Surrogate-model predictions

ML-HSE06 run on β-Ga2O3, single Li interstitial with the Ga interstitial as its nearest neighbour finished: energy gain upon Ga_i(+3) + Li_i(+1) → Ga_i–Li_i(+4) = -0.84 eV
ML-predicted r2SCAN run on 3C-SiC, +2 state of vacancy-assisted Mn on C sites (with V_C) finished: migration barrier = 5.54 eV
ML-HSE06 run on baddeleyite (ZrO2), Zn occupying one Zr site directly beside the Sc_Zr substitutional defect finished: binding energy with the Fermi level at the conduction band's bottom = -0.25 eV
estimated HSE06 run on HfZrO4 [Pc], Fe on the Zr site paired with an extra, interstitial K atom, an ordered alloy finished: neutral complex dissociation energy = 4.85 eV
surrogate HSE06 run on cubic diamond (C), Cu_C-P_C pair finished: pair binding energy (Cu_C(-1) + P_C(+1) → Cu_C–P_C(0)) = 2.38 eV
ML-HSE06 run on α-SnO, complex of the Y-on-Sn substitution and one N atom in place of a host O atom at nearest-neighbour separation finished: binding energy evaluated at the valence band's top = 0.33 eV
estimated HSE06 run on wurtzite AlN, complex of magnesium at an aluminum site and an extra, interstitial lithium atom finished: reaction energy gain for Mg_Al(0) + Li_i(+1) → Mg_Al–Li_i(+1) = 0.3 eV
ML-predicted r2SCAN run on In2O3 [Ia-3], P migration by the vacancy mechanism, bixbyite, on O's site, paired with a vacancy of O, charge -1 finished: migration barrier = 2.88 eV
ML-estimated HSE06 run on ferroelectric orthorhombic hafnium oxide, beryllium interstitial defect adjacent to a vanadium interstitial defect (remark: shallow levels aren't counted) finished: transition level ε(5+/4+) measured from the VBM = 2.37 eV
ML-predicted HSE06 run on hexagonal La2O3 [P-3m1], Lu_La-Mo_La complex finished: binding energy (positive if they attract) (Lu_La(0) + Mo_La(-1) → Lu_La–Mo_La(-1)) = 0.15 eV
ML-estimated HSE06 run on InGaZnO4 [P2/m], Re on Zn's site next to Re on Zn's site, an ordered alloy finished: energy lowering upon pairing, Re_Zn(+1) + Re_Zn(+1) → Re_Zn–Re_Zn(+2) = 0.34 eV
ML-estimated HSE06 run on zinc-blende ZnSe, complex of C replacing a Se atom and a Se vacancy (remark: shallow levels aren't counted) finished: (+2/+1) level measured from the valence band maximum = 0.04 eV
ML-estimated HSE06 run on wurtzite ZnO, As_O-C_Zn complex (remark: shallow levels aren't counted) finished: transition level above valence band (+4/+3) = 0.13 eV
ML-predicted r2SCAN run on CdTe [F-43m], fluorine hopping via vacancies, zinc-blende, on Te's site, paired with a vacancy of Te, charge +3 finished: migration barrier = 1.1 eV
ML-estimated r2SCAN run on Al2O3 [C2/m], Mn(i) in charge state +3, θ-phase finished: long-range migration barrier = 0.92 eV
surrogate HSE06 run on diamond cubic Si [Fd-3m], As_Si-Ge_Si pair finished: binding energy for E_F pinned at the conduction band's bottom = -0.01 eV
ML-predicted HSE06 run on wurtzite GaN [P63mc], F on N's site next to interstitial vanadium (V, which isn't a vacancy) (remark: shallow levels aren't counted) finished: transition level (5+/4+) above Ev = 0.49 eV
ML-predicted HSE06 run on Si2N2O [Cmc21], F-on-N substitution directly beside Na at an interstitial site (remark: shallow levels aren't counted) finished: thermodynamic +1/-1 level above the valence band = 4.03 eV
ML-estimated r2SCAN run on hafnon, HfSiO4, C interstitial [0] finished: long-range migration barrier = 1.7 eV
estimated r2SCAN run on bixbyite Y2O3, interstitial Hf atom [+4] finished: energy barrier for diffusion (excluding formation) = 2.07 eV
ML-estimated HSE06 run on GaSb-I, B on Ga's site next to interstitial C finished: binding energy when E_F lies at the valence band's top = 0.68 eV
ML-estimated HSE06 run on zinc-blende ZnTe, first-neighbour pair formed by Ga at a site normally held by Zn and Se substituting for Te finished: binding energy in the neutral charge state = 0.15 eV
ML-r2SCAN run on fluorite-type calcium fluoride, interstitial vanadium diffusion, neutral charge state finished: migration barrier = 1.46 eV
surrogate HSE06 run on zinc-blende AlAs, Cu at an interstitial site next to a single C atom replacing Al (remark: shallow levels aren't counted) finished: transition level above valence band (+2/0) = 0.96 eV
ML-r2SCAN run on TaN, Sc(Ta) diffusing via V(Ta), WC-type finished: migration energy = 3.73 eV
ML-predicted HSE run on cubic indium monophosphide [F-43m, cubic], complex formed by C replacing P and the vanadium interstitial (remark: shallow levels aren't counted) finished: ε(+/2+) − Ev = 0.73 eV
ML-HSE06 run on cuprite Cu2O, Cu vacancy with P on the Cu sublattice as its nearest neighbour finished: fixed-charge binding energy (q = -1) = 0.32 eV
ML-estimated HSE06 run on rhombohedral perovskite LaAlO3, Sb_Al-Fe_i pair finished: binding energy with pair and constituents neutral = 0.44 eV
ML-estimated HSE06 run on low quartz (SiO2), single Na atom replacing Si with a single O vacancy as its nearest neighbour finished: binding energy of the -3 complex = 1.21 eV
surrogate r2SCAN run on Ge [Fd-3m], migration of interstitial silver, diamond-cubic, charge 0 finished: migration barrier = 0.26 eV
ML-estimated HSE06 run on rock-salt MgO, one Ti atom in place of a host Mg atom directly beside Sn substituting for Mg finished: fixed-charge binding energy for Sn_Mg(-1) + Ti_Mg(0) → Sn_Mg–Ti_Mg(-1) = 0.45 eV
ML-predicted HSE06 run on cubic Sc2O3 [Ia-3], nearest-neighbor pair of a Li_i interstitial and P on the Sc site finished: pair binding energy (P_Sc(-4) + Li_i(+1) → P_Sc–Li_i(-3)) = 2.32 eV